compound  space group  method  elastic constant (C13) [GPa]
Zr₄CdHgGePt  P2₁/m  ML-DFT-r2SCAN  83
ordered Zr₂.₅Ti₀.₅Rh₂  P4/mmm  ML-DFT-r2SCAN  123
GeTe₈AsIr₂  P3  ML-r2SCAN+rVV10  32
Sc₂ZrS₅  Pnma  ML-DFT-r2SCAN  63
Nb4CrGe2Te9Pb  Ima2  ML-DFT-r2SCAN  30
Pb₂PtS₄  Cm  ML-DFT-r2SCAN  25
ZrTe  Pnma  ML-DFT-r2SCAN  62
Cu₉Ge₃Bi₃As  R3m  ML-DFT-r2SCAN  60
Sc3InS6  R3  ML-DFT-r2SCAN  62
SrIn₂F₈  I4̄  ML-DFT-r2SCAN  55
Ca₅Ga₂Ag  I4/mcm  ML-DFT-r2SCAN  26
Ho₂Ce₂O  C2/m  ML-r2SCAN+rVV10  30
ZnP₂  I222  ML-r2SCAN+rVV10  44
Sr₂RuZn₃Ge₄  P4̄m2  ML-DFT-r2SCAN  57
ZnSnSe3  C2221  ML-r2SCAN+rVV10  20
La₂NiPt₃In₂  P3m1  ML-DFT-r2SCAN  68
V₃GeSe₃  P6₃/m  ML-DFT-r2SCAN  23
Cu4SnHgTeS4  P-1  ML-DFT-r2SCAN  46
Sc₂Au₃Al  P6₃/mmc  ML-DFT-r2SCAN  81
CsRb₂Sm₃Te₄S₂  P1̄  ML-r2SCAN+rVV10  18
Y₂NiSi₃  Fmmm  ML-DFT-r2SCAN  55
Pt₅Hf  C2/m  ML-DFT-r2SCAN  186
Hf12Sb8P7Pd12  P-6  ML-DFT-r2SCAN  102
Ba₄Ti₂Mn₂Sb₅Te₅  P2₁2₁2₁  ML-r2SCAN+rVV10  25